Neural-network predictions for known or invented materials (not simulated directly)

ML-r²SCAN with HSE06 band edges run on strontium ruthenium telluride SrRu₂Te₅ (space group #15), Te vacancy (VTe) (remark: further charges may be stable) finished: (+1/0) thermodynamic transition level above the valence band edge = 0.37 eV
ML-DFT-PBEsol run on titanium tantalum boride TiTa₅B₁₂ (space group #166) finished: formation enthalpy = -0.81 eV/atom
ML-r²SCAN+rVV10 run on non-crystalline Te–Si–O (17 at.% Te, 16.3 at.% Si and 66.7 at.% O) (remark: a learned potential made the glass) finished: formation energy = -1.97 eV/atom
ML-DFT-r2SCAN run on Y2In7 (space group P-3m1), (0001) surface finished: WF = 4.06 eV